Machine-learning estimates, not calculations

Ir (001) on top of B₂O₃ (011̄1) by ML-predicted r2SCAN+rVV10 (remark: this method failed a lab check: a work of adhesion's change between two substrates) -> work of separation W_sep 0.48 J/m²
hexagonal AlN (112̄0)/tetragonal Sr₄P₂O (101) by ML-predicted r2SCAN+rVV10 -> work of separation W_sep 1.55 J/m²